rhombohedral LaAlO₃(101̄4)/Ag₃PO₄(100) interface by ML-r²SCAN+rVV10 with HSE06 band edges → valence band discontinuity ΔEv (positive if higher in LaAlO₃) -0.01 eV
In₀.₄₃₇₅Al₀.₃₇₅Ga₀.₁₈₇₅As₀.₈₇₅Sb₀.₁₂₅/AlSb heterojunction grown on GaSb(110) by ML-HSE06 with spin–orbit coupling (remark: this method failed a lab check) → valence band discontinuity ΔEv (positive if higher in In₀.₄₃₇₅Al₀.₃₇₅Ga₀.₁₈₇₅As₀.₈₇₅Sb₀.₁₂₅) -0.17 eV
Al₃W–a-HfO₂ interface by ML-r2SCAN (remark: a learned potential made the glass; this method failed a lab check) → EWF 3.53 eV
film of W₅Si₃ on CdTe(001) by ML-r2SCAN → γ_int 1.60 J/m2
Al₂TeO₆ [#194] by ML-r²SCANh → total (electronic + ionic) dielectric constant 9.4
Cd9InB6Te19 [F-43m] by ML-r2SCAN → shear modulus μ 14.7 GPa
MoO_x-inserted amorphous SiO₂/HfO₂ at a cation dose of 10.9×10¹⁴ cm⁻² by ML-r2SCAN (remark: a learned potential made the glass; this method failed a lab check; the HfO2 is largely crystalline) → ΔVT -0.245 V
LaCdAsO [#129] by ML-r2SCAN → shear modulus μ 36.8 GPa
Al3Sc(111) on Mo2N(100) (anti-anatase structure) by ML-r²SCAN+rVV10 (remark: this method failed a lab check) → work of separation (WoS) 2.99 J/m2
Pt₃CTe [#148] by ML-PBEsol → formation energy from the elements 0.01 eV per atom
YCrNiO₄F₃ [#144] by ML-r²SCAN+rVV10 → estimated VBM–CBM gap 1.37 eV
Ti2Pd3 on AlGaSb2(110) by ML-r²SCAN with HSE06 band edges (remark: this method failed a lab check) → electron barrier height 0.42 eV
amorphous Se-S-Ge-B (24 at.% S, 18 at.% Ge and 18 at.% B, balance Se) by ML-r²SCAN+rVV10 (remark: a learned potential made the glass) → dens. 3.33 g cm⁻³
Mn₂FeCo₂Te [#74] by ML-r2SCAN → bulk modulus K 126 GPa
GdY3V4O16 [C222], (011) surface by ML-r²SCAN+U → IP 7.41 eV
film of SrBiO₃(011) on TaS₂(0001) by ML-r²SCAN+rVV10 (remark: this method failed a lab check) → work of interfacial separation 0.66 J/m2